Calculated results with some random noise added

tetragonal strontium titanium oxide, zirconium diffusing interstitially, q = +4
functional: approximate DFT (r2SCAN)
migration barrier for 3D diffusion: 3.2 eV

fluorite-type cobalt disilicide, diffusion of cobalt-site silver via cobalt vacancies
functional: approximate DFT (r2SCAN)
migration barrier for 3D diffusion: 2.39 eV

zinc-blende ZnS, bromine diffusing interstitially, q = +1
functional: approximate DFT (r2SCAN)
migration barrier for 3D diffusion: 0.63 eV

garnet Y3Al5O12, ruthenium diffusing interstitially, q = +4, unpaired electrons: 2
functional: approximate DFT (r2SCAN)
remark: In r2SCAN a form with the displaced host atom further from the guest, or the host further rearranged, lies up to 0.2 eV below the lowest compact form
migration barrier for 3D diffusion: 1.73 eV

tetragonal stannous oxide, gold diffusing interstitially, q = +1
functional: approximate DFT (r2SCAN)
barrier to migration along the (0 0 1) plane: 0.03 eV

orthorhombic disilicon dinitride oxide, antimony diffusing interstitially, q = -1
functional: approximate DFT (r2SCAN)
migration energy barrier along the [0 0 1] direction: 0.73 eV

rock-salt zirconium mononitride, diffusion of zirconium-site silicon via zirconium vacancies
functional: approximate DFT (r2SCAN)
remark: The lowest form has the vacancy as far from the guest as the definition allows, so they may repel, and be kept together only by the definition
migration barrier for 3D diffusion: 2.69 eV

bulk 2H-tungsten disulphide, manganese diffusing interstitially, q = +2, unpaired electrons: 5
functional: approximate hybrid DFT (HSE06)
barrier to migration along the (0 0 1) plane: 0 eV

fluorite-type calcium difluoride, platinum diffusing interstitially, q = 0
functional: approximate DFT (r2SCAN)
migration barrier for 3D diffusion: 0.55 eV

corundum aluminium oxide, arsenic diffusing interstitially, q = -1
functional: approximate DFT (r2SCAN)
migration barrier for 3D diffusion: 1.26 eV

fcc elemental silver, diffusion of silver-site rhenium via silver vacancies
functional: approximate DFT (r2SCAN)
remark: The lowest form has the vacancy as far from the guest as the definition allows, so they may repel, and be kept together only by the definition
migration barrier for 3D diffusion: 0.83 eV

La2O3 (P-3m1), Ti migration by the interstitial mechanism, hexagonal, charge +4
functional: approximate hybrid DFT (HSE06)
remark: The lowest form's or the saddle's largest moves, in the smaller cell and then in HSE06, add up to over 0.8 Å, so HSE06's value is less sure
barrier to migration along the (0 0 1) plane: 1.14 eV

zinc-blende ZnTe, nickel diffusing interstitially, q = 0
functional: approximate hybrid DFT (HSE06)
migration barrier for 3D diffusion: 0.82 eV

zircon-type ZrSiO4, arsenic diffusing interstitially, q = +3
functional: approximate hybrid DFT (HSE06)
migration energy barrier along the [0 0 1] direction: 1.19 eV

diamond-cubic carbon, indium diffusing interstitially, q = +1
functional: approximate hybrid DFT (HSE06)
remark: In r2SCAN a form with the displaced host atom further from the guest, or the host further rearranged, lies up to 0.6 eV below the lowest compact form; At the highest saddle the closed shell isn't the lowest electronic state; If the spin changes on the way, to 2 unpaired electrons, the barrier in r2SCAN could be as low as 4.68 eV; If the spin changes on the way, to 2 unpaired electrons, the barrier in HSE06 could be as low as 4.81 eV
migration barrier for 3D diffusion: 4.91 eV

GaAs (F-43m), Cl migration by the interstitial mechanism, zinc-blende, charge +1
functional: approximate DFT (r2SCAN)
migration barrier for 3D diffusion: 0.97 eV

Au (Fm-3m), N migration by the interstitial mechanism, fcc
functional: approximate DFT (r2SCAN)
migration barrier for 3D diffusion: 0.73 eV

bulk 2H-tungsten(IV) selenide, fluorine diffusing interstitially, q = -1
functional: approximate DFT (r2SCAN)
remark: r2SCAN's barrier changed by -0.10 eV from the smaller supercell to the larger, so it may not be converged in the cell's size
barrier to migration along the (0 0 1) plane: 1.41 eV

YOF (R-3m), Mg migration by the vacancy mechanism, rhombohedral, on Y's site, paired with a vacancy of Y, charge -4
functional: approximate DFT (r2SCAN)
remark: 1 of the search's elastic bands or relaxations gave no result, which could hide a lower path; The guest and the vacancy have formal charges of one sign, so they may repel, and be kept together only by the definition
barrier to migration along the (0 0 1) plane: 2.93 eV

TaN (P-6m2), Sn migration by the vacancy mechanism, WC-type, on Ta's site, paired with a vacancy of Ta
functional: approximate DFT (r2SCAN)
migration energy along at least the [0 0 1] direction: 3.8 eV

diamond-cubic elemental silicon, argon diffusing interstitially, q = 0
functional: approximate hybrid DFT (HSE06)
migration barrier for 3D diffusion: 1.25 eV

wurtzite aluminium nitride, chromium diffusing interstitially, q = +3, unpaired electrons: 3
functional: approximate DFT (r2SCAN)
barrier to migration along the (0 0 1) plane: 2.44 eV

zinc-blende ZnSe, tantalum diffusing interstitially, q = +2, unpaired electrons: 3
functional: approximate hybrid DFT (HSE06)
remark: If the spin changes on the way, to 1 unpaired electrons, the barrier in r2SCAN could be as low as 1.30 eV
migration barrier for 3D diffusion: 1.74 eV

MoS2 (P63/mmc), Ru migration by the interstitial mechanism, bulk 2H, charge 0
functional: approximate DFT (r2SCAN)
remark: At the highest saddle the closed shell isn't the lowest electronic state; If the spin changes on the way, to 2 unpaired electrons, the barrier in r2SCAN could be as low as 0.87 eV; If the spin changes on the way, to 2 unpaired electrons, the barrier in HSE06 could be as low as 0.78 eV
barrier to migration along the (0 0 1) plane: 1.11 eV